Estimates, from a fitted model

For the model, Ni3Co2O6 (space group R-3c) gets an ML-estimated Debye temperature θ_D of 461 K. Take the ML-estimated Debye temperature of CaSi1.6Ge0.4B2O8 to be 640 K. Update: YB4Rh (Pbam, orthorhombic) ML-estimated Debye temperature is 672 K.